Estimates, from a fitted model

Each compound, then its ML-estimated thermal conductivity [W m⁻¹ K⁻¹]
AuNdS2 is 1.45
CsAlCdSe3 [Cmcm] is 0.64
Eu2BaSe4 is 1.22
Ag3SbSe4 is 0.435
AgBO2 is 2.89
monoclinic Dy2Yb2Er2Si6O21 [C2/m] is 4.05
orthorhombic Fe6H6NI [Pnma] is 3.88
Si2Zn3Te6 is 2.13